Output of a DFT surrogate for known or invented materials (not calculations)

[ML-r²SCAN] crystalline Hf3MoN4 on amorphous HfO2 with 4.5 O/nm² between them (remark: a learned potential made the glass): work per unit area to separate the interface without relaxation = 5.38 J m⁻²
[ML-r²SCAN] Zr3Bi on amorphous HfO2 with 7 O/nm² between them (remark: a learned potential made the glass): work per unit area to separate the interface without relaxation = 3.27 J m⁻²
[ML-r²SCAN] CuTc–HfO2 interface (remark: a learned potential made the glass): work per unit area to separate the interface without relaxation = 1.59 J m⁻²
[ML-r²SCAN] CdCr on amorphous HfO2 (remark: a learned potential made the glass): work per unit area to separate the interface without relaxation = 0.76 J m⁻²